## GaInAs2 in #122, point defect As_In
ML-DD-RSH-CAM results
remark: further charges may be stable
acceptor ionization energy (-/0): 1.40 eV